Values estimated by a neural network for possibly hypothetical materials (not simulated directly)

| Formula | Symmetry | System | Method | Remark | Result |
|---|---|---|---|---|---|
| Au2CdGeS4 | P21/m | - | ML-r²SCAN | - | electronic permittivity by r2SCAN 6.35 |
| Hf(0001) on CoSi(001) (FeSi structure) | - | - | ML-r2SCAN+rVV10 | this method failed a lab check | work of separation 4.37 J/m² |
| 1L SnO in contact with PtTe2 | - | - | ML-r2SCAN+rVV10 with HSE06 band edges | this method failed a lab check | electron barrier 2.05 eV |
| TlCuF6 | R-3 | - | ML-r²SCAN | - | hole mass 6.4 m_e |
| Ir6Ni16As7 | C2/m | - | ML-r²SCAN | without LO-TO splitting | top optical phonon 306 cm⁻¹ |
| 1L WS2 in contact with Sb(01-12) | - | - | ML-r2SCAN+rVV10 | - | unrelaxed work of separation 0.35 J/m² |
| C9H18AgClN6S3 | R3c | - | ML-HSEsol | - | estimated band gap 4.60 eV |
| (3 3 1)-oriented TcReCa2Sr2H12 surface | Fm-3m | from the bulk band edges | ML-HSE | - | ionization potential 3.66 eV |